formula & space group & functional & result \\
\hline
Sr2CuZn3Al4 & P-4m2, tetragonal & ML-DFT (r2SCAN) & reflectance at 650 nm 56.9 % \\
K3RaB9H18 & C2/m & ML-DFT (r2SCAN) & DOS-weighted average phonon frequency ω_av 983 1/cm \\